Machine-learning estimates, not calculations

YOF (R-3m), Fe migration by the interstitial mechanism, rhombohedral, charge +3
functional: ML-predicted DFT-r2SCAN
migration barrier: 2.27 eV

ZnTe, Al_{Zn}-In_{Zn} complex
functional: ML-estimated DFT-HSE06
binding energy E_b (Al_{Zn}^• + In_{Zn}^• + 2 e⁻ → (Al_{Zn}–In_{Zn})^×, > 0 is attractive): -0.22 eV

m-HfO2, Y_{Hf}-Hf_{i} complex
functional: ML-predicted DFT-HSE06
remark: shallow levels aren't counted
trap level E_t − E_v (−1/−2): 5.5 eV

2H-WSe2, Sb_{W}-Fe_{i} complex
functional: ML-estimated DFT-HSE06
remark: shallow levels aren't counted
trap level E_t − E_v (+1/0): 0.91 eV

4H-SiC (P63mc), interstitial Cl next to interstitial Ni
functional: ML-DFT-HSE06
binding energy E_b (Cl_{i}^• + Ni_{i}′ → (Cl_{i}–Ni_{i})^×, > 0 is attractive): 1.37 eV

AlN, Na_{Al}-Cr_{i} complex
functional: ML-predicted DFT-HSE06
remark: shallow levels aren't counted
trap level E_t − E_v (0/−1): 3.3 eV

GaAs, C_{As}-Ga_{As} complex
functional: ML-DFT-HSE06
binding energy E_b (C_{As}′ + Ga_{As}^× → (C_{As}–Ga_{As})′, > 0 is attractive): 0.24 eV

hexagonal BeO (P63mc, #186), interstitial germanium (Ge_{i}) diffusion, wurtzite, 4+ charge state
functional: estimated DFT-r2SCAN
migration barrier: 2.7 eV

anatase TiO2 (I41/amd), Mg on Ti's site next to Ta on Ti's site
functional: ML-predicted DFT-HSE06
remark: shallow levels aren't counted
trap level E_t − E_v (+2/+1): 0.71 eV

InGaZnO4 (P2/m), Ag on Zn's site next to W on Zn's site, an ordered alloy
functional: ML-predicted DFT-HSE06
remark: shallow levels aren't counted
trap level E_t − E_v (+3/+2): 1.86 eV

cubic Al5Y3O12 (Ia-3d, #230), interstitial boron (B_{i}) diffusion, garnet, 1- charge state
functional: ML-estimated DFT-HSE06
migration barrier: 1.41 eV

GaN, complex of fluorine replacing nitrogen and interstitial vanadium
functional: surrogate DFT-HSE06
binding energy E_b (F_{N}^•• + vanadium_{i}^•• → (F_{N}–vanadium_{i})^••••, > 0 is attractive): -1.62 eV

hexagonal La2O3 (P-3m1, #164), Si_{O}-Fe_{i} complex
functional: ML-estimated DFT-HSE06
binding energy E_b (Si_{O}′′ + Fe_{i}^× → (Si_{O}–Fe_{i})′′, > 0 is attractive): 0.77 eV

cubic SiGe (F-43m, #216), interstitial iron (Fe_{i}) diffusion, ordered zinc-blende, 3+ charge state
functional: surrogate DFT-HSE06
migration barrier: 0.95 eV

InP, interstitial carbon (C_{i}) diffusion, 2- charge state
functional: estimated DFT-HSE06
migration barrier: 1.34 eV

low quartz (SiO2), Be_{Si}-Sn_{Si} complex
functional: surrogate DFT-HSE06
binding energy E_b (Be_{Si}^• + Sn_{Si}^× → (Be_{Si}–Sn_{Si})^•, > 0 is attractive): 0.65 eV

GaP, C_{Ga}-N_{P} complex
functional: surrogate DFT-HSE06
binding energy E_b (neutral defects, > 0 is attractive): 0.56 eV

cuprite (Cu2O), Zr_{Cu}-Cr_{i} complex
functional: ML-DFT-HSE06
binding energy E_b (neutral defects, > 0 is attractive): 0.93 eV

cubic Sc2O3 (Ia-3, #206), Be_{Sc}-Se_{O} complex
functional: ML-estimated DFT-HSE06
remark: shallow levels aren't counted
trap level E_t − E_v (+3/+1): 1.44 eV

MgO, interstitial nitrogen (N_{i}) diffusion, 3- charge state
functional: ML-predicted DFT-r2SCAN
migration barrier: 2.11 eV

Si, Mg_{Si}-Si_{i} complex
functional: surrogate DFT-HSE06
binding energy E_b (Mg_{Si}′′ + Si_{i}^•• → (Mg_{Si}–Si_{i})^×, > 0 is attractive): 3.37 eV

hexagonal MoS2 (P63/mmc, #194), interstitial lutetium (Lu_{i}) diffusion, bulk 2H, 3+ charge state
functional: estimated DFT-HSE06
migration barrier: 1.45 eV

monoclinic ZrHfO4 (Pc, #7), Na_{Hf}-Y_{Zr} complex, alloy in an ordered configuration
functional: ML-predicted DFT-HSE06
binding energy E_b (Na_{Hf}^• + Y_{Zr}′ → (Na_{Hf}–Y_{Zr})^×, > 0 is attractive): 0.71 eV

beta-Ga2O3, In_{Ga}-Ta_{Ga} complex
functional: ML-estimated DFT-HSE06
binding energy E_b (In_{Ga}^× + Ta_{Ga}^× → (In_{Ga}–Ta_{Ga})^×, > 0 is attractive): 0.07 eV